Q: What does ML-r2SCAN+rVV10 give for Pbam Pb3O4(100) on R-3m Ba3V2O8(01-12) (remark: this method failed a lab check)?
A: The separation work is 0.75 J/m².

Task: estimate the ML-r2SCAN with HSE06 band edges result for Zr_H in K2Pb(OH)6 in R-3, rhombohedral (remark: further charges may be stable).
Answer: (1+/0) level relative to the valence band maximum 3.30 eV

Q: What does ML-r2SCAN+rVV10 with HSE06 band edges give for cubic ZnS(110) on hexagonal PbI2(0001) [4H polytype]?
A: The valence band lineup (ZnS measured from PbI2) is -0.10 eV.

Task: estimate the ML-r2SCAN+rVV10 result for bilayer Ta2MoS6 (remark: this method failed a lab check).
Answer: interfacial work of separation 0.368 J/m²

Q: What does ML-r²SCAN give for ScHfCN in P4/nmm?
A: The predicted band gap is 0.00 eV.

Q: What does an ML model of a learned potential give for amorphous Ta50Si29Y21 oxynitride with 40% N?
A: The density ρ is 6.09 g/cm³.

Q: What does ML-r2SCAN with HSE06 band edges give for a FeB4 contact to 6H-SiC(000-1) (remark: this method failed a lab check)?
A: The ΦBn is 0.85 eV.

Task: estimate the ML model of a learned potential result for a-Ag12Se14Si19Te55.
Answer: density ρ 4.90 g/cm³

Q: What does ML-HSE06 give for KMgV2Fe4B3O17 in Pmm2?
A: The predicted band gap is 3.35 eV.

Q: What does ML-r2SCAN with HSE06 band edges give for MgCu2 on Si(111) (remark: this method failed a lab check)?
A: The ΦBn is 0.51 eV.

Q: What does ML-r²SCAN give for an isolated B impurity in beta-W?
A: The E_sol relative to the pure solute element is 0.59 eV.

Q: What does ML-r2SCAN+rVV10 with HSE06 band edges give for the orthorhombic IrSi(011)/tetragonal NiSi3P4(102) interface (remark: this method failed a lab check)?
A: The ΦBn is 0.60 eV.

Q: What does an ML model of a dielectric-dependent hybrid + SOC give for the junction between LaAlxSc1−xO3 (x = 0.25) and KTaO3 on K0.5Ag0.5Ta0.25Nb0.75O3(001) (remark: this method failed a lab check)?
A: The conduction band lineup (KTaO3 measured from LaAl0.25Sc0.75O3) is -2.66 eV.

Task: estimate the ML-r2SCAN+rVV10 result for the (010) face of Au2PS10 in P21212, orthorhombic (from the bulk band edges).
Answer: ionization energy 5.91 eV

Q: What does ML-r²SCAN give for ThSnS in I4/mmm, tetragonal?
A: The predicted band gap is 0.00 eV.

Task: estimate the ML-r²SCAN result for N solute in Ni at 500 K.
Answer: grain boundary segregation free energy -0.89 eV

Task: estimate the ML-r²SCAN result for NaHfTiIrN in C2/m, monoclinic.
Answer: electrical resistivity at 300 K 39.0 micro-ohm cm

Q: What does ML-HSE06 + SOC give for the junction between InxAl1−xAs (x = 0.1875) and Al0.6875Ga0.3125As0.5P0.5 on Si0.125Ge0.875(001) (remark: this method failed a lab check)?
A: The conduction band lineup (Al0.6875Ga0.3125As0.5P0.5 measured from In0.1875Al0.8125As) is -0.15 eV.

Task: estimate the ML-r2SCAN+rVV10 with HSE06 band edges result for the cubic Ni3Si(100)/cubic CaS(100) interface (remark: this method failed a lab check).
Answer: ΦBn 0.66 eV

Q: What does ML-r²SCAN give for Sc8TiIn8C2N20 in Cc, monoclinic?
A: The ΔHf is -0.91 eV/atom.

Task: estimate the ML-r²SCAN result for ZnCdSi2P4 in I-4, tetragonal.
Answer: ε_inf 9.5

Q: What does ML-r²SCAN give for the (210) face of BeGd2O4 in Pnma, orthorhombic?
A: The ionization energy is 5.63 eV.

Q: What does ML-r²SCAN give for the (010) face of Cs4(CO)I3 in Cm, monoclinic?
A: The surface energy is 0.14 J/m².

Q: What does ML-r²SCAN give for amorphous Fe78Ni13Hf9 (remark: a learned potential made the glass)?
A: The density ρ is 8.82 g/cm³.